Formula	Space group	Functional	Result
RbAg3Hg2Ge2Se8	C2/m, no. 12	ML-r2SCAN+rVV10	estimated minimum direct band gap with spin-orbit coupling 0.84 eV
Ag4SbSe	P4/mmm, no. 123	ML-DFT (r2SCAN)	visible light transmittance of a 10 nm film 39.5 %